Crystal & Symmetry & Case & Method & Change of net moment [μB] \\
\hline
Al2OSe2 & I41md & neutral Se vacancy, Se-rich & ML-r2SCAN+rVV10 & 0.0 \\